Calculated results with some random noise added

crystal  space group  system  functional  remark  result
orthorhombic Si2N2O  -  C_N-C_N pair  approximate HSE06  -  Fermi-level-dependent binding energy at the valence band's top 0.97 eV
HfO2  Pca21  Si_Hf substitutional defect directly beside Y occupying one Hf site  approximate HSE06  -  binding energy (positive if they attract) (Fermi level at the conduction band's bottom) 0.17 eV
bixbyite In2O3  -  O vacancy adjacent to the O vacancy  approximate HSE06  -  binding energy evaluated at mid-gap -1.55 eV
rhombohedral LaAlO3  -  Ca on the La sublattice paired with one H atom in an interstitial position at nearest-neighbour distance  approximate HSE06  -  binding energy at E_F = the valence band's top 0.06 eV
4H-SiC  -  nearest-neighbor pair of an extra, interstitial oxygen atom and phosphorus replacing a silicon atom  approximate HSE06  -  binding energy at E_F = mid-gap 0.47 eV
SiGe, ordered as zinc blende (the real alloy is random)  -  complex of substitutional P on the Ge sublattice and a H atom at an interstitial site  approximate HSE06  -  binding energy (positive if they attract) (Fermi level at the conduction band's bottom) 1.02 eV
β-Ga2O3  -  first-neighbour pair formed by a single N atom replacing O and Al occupying one Ga site  approximate HSE06  Al_Ga–N_O(+3) has rearranged away from the named sites  binding energy of the +3 complex -0.03 eV
bulk 2H-MoS2  -  Cl_S substitution next to Ti on the Mo site  approximate HSE06  -  binding energy for Cl_S(+1) + Ti_Mo(-1) → Cl_S–Ti_Mo(0) 1.06 eV